These calculated values have been blurred a little, so none is exact.

Method: approximate HSE06; property: (-1/0) acceptor level below the conduction band; structure: a La–Ta defect pair (LaZr–TaZr) in monoclinic zirconium dioxide; value: about 0.4 eV.
For the (+1/+2) double donor level below the conduction band of a Si–Y defect pair (SiGe–YGe) in hexagonal germania (remark: Si_Ge–Y_Ge can rearrange into a lower defect; the host may rearrange around Si_Ge–Y_Ge(+1); the host may rearrange around Si_Ge–Y_Ge(+2)), approximate HSE06 yields 5.3 eV.
This section concerns a Sn–vacancy defect pair (SnIn–VIn) in zinc-blende indium(III) phosphide (#216) (remark: Sn_In–v_In can rearrange into a lower defect), whose (-2/-1) double acceptor level below the conduction band in approximate HSE06 is 0.90 eV.
What does approximate HSE06 give for the donor ionization energy (0/+1) of an O–Zn defect pair (ON–ZnAl) in w-aluminum nitride? about 5.25 eV.
